Wherever a method is named below, the value is a machine-learned estimate of what it would give, not a calculation or measurement. Some random noise has been added.

The ML-HSE06 prediction for the incremental interstitial binding energy of germanium containing an extra N atom between lattice sites attached to a complex of one vacancy and three Te on adjoining lattice sites (remark: all defects neutral) is 1.33 eV.
Going by ML-HSE06, the total association energy (energy released when the vacancy and all dopants come together, all species neutral) for a single Te2V defect in Si (Fd-3m) should be about 6.14 eV.
[ML-HSE06] The pair binding energy (neutral charge states, negative if unbound) for an interstitial Ta atom in the first coordination shell of a single Cu atom replacing Si in SiGe, ordered as zinc blende (the real alloy is random) is 2.5 eV.
ML-HSE06 binding energy (energy released when two neutral defects form a neutral pair) for As on the Si sublattice adjacent to Zn at an interstitial site in Si (Fd-3m): 0.1 eV.
